Estimated by a model fitted to DFT

ML-estimated HSE run on beta-Si3N4, (H(i) + Ga(Si)) complex finished: pair binding energy for Fermi energy at mid-gap (isolated defects minus complex) = 0.97 eV
surrogate HSE run on wurtzite AlN in P63mc, Sc on Al's site next to Zr on Al's site finished: pair binding energy for Sc(Al)^{×} + Zr(Al)^{•} -> (Sc(Al)-Zr(Al))^{•} (isolated defects minus complex) = 0.01 eV